Approximate values from a learned model for known or invented materials (not calculations).

| Compound | Symmetry | Functional | Result |
|---|---|---|---|
| AlCaNiO6Y | No. 7 | ML-r²SCAN+U, averaged at 300 K | mean hole mass 3.9 mₑ |
| BaMgHfO4 | Pnma | an ML model of a calculation of effective masses (r²SCAN on HSE06's structure, without spin-orbit coupling) | mean hole mass 2.34 mₑ |
| Ag2CdO12P2V2 | No. 162 | ML-r2SCAN | hole mass 4.3 m_e |
| lithium orthovanadate (Li3VO4) | No. 62 | ML-r2SCAN | hole mass 5.9 m_e |
| LaNd3Te6 | No. 11 | ML-r²SCAN+rVV10 | hole mass 0.50 m_e |
| H14N2O6Si9 | No. 4 | ML-r²SCAN+rVV10 | hole mass 4.7 m_e |
| Ca15PoS14 | P21 | ML-r2SCAN | hole mass 1.01 m_e |
| AsBa2Cl | No. 166 | ML-r²SCAN+rVV10 | hole mass 4.2 m_e |
| Ba4Np3O12Y | No. 5 | ML-r2SCAN | hole mass 17.1 m_e |
| La2O5Sn2 | No. 166 | ML-r²SCAN+rVV10 | hole mass 1.29 m_e |
| HfLiNaSe3 | No. 2 | ML-r2SCAN | hole mass 0.73 m_e |
| Ag5F16Fe2Li5 | No. 2 | ML-r²SCAN+U+rVV10 | hole mass 16.4 m_e |
| F6Rb2V | No. 71 | ML-r²SCAN+U | hole mass 25.7 m_e |
| Rb2BaBr4 | C2/m | ML-r²SCAN+rVV10 | hole mass 3.8 m_e |
| K3Mg2BaF9 | P-1 | ML-r2SCAN | hole mass 12.0 m_e |
| C11H16O2Si5 | No. 4 | ML-r²SCAN+rVV10 | hole mass 8.5 m_e |